Machine-learning estimates, not calculations

ML-predicted r2SCAN+rVV10 run on film of ThSe2 (101) on NaBr (100) finished: ideal work of separation = 0.17 J/m2